Formula & Space group & Theory & Remark & Result \\
\hline
orthorhombic Nb$_{3}$B$_{4}$(001)/orthorhombic Sr$_{2}$PdO$_{3}$(001) & - & ML-r²SCAN+rVV10 & this method failed a lab check & W$_{sep}$ 2.1 J/m^2 \\
I-4 Ti3Ge(110) on Fm-3m SrS(100), fit 2 & - & ML-r²SCAN+rVV10 & this method failed a lab check & W$_{sep}$ 1.1 J/m^2 \\
Cs$_{2}$O$_{3}$Rh$_{6}$Se$_{9}$ & #62 & ML-DFT-r2SCAN & - & G 23 GPa \\
monolayer SnS on Ir(100) & - & ML-r²SCAN+rVV10 & - & unrelaxed work of separation W$_{sep}$ 2.9 J/m^2 \\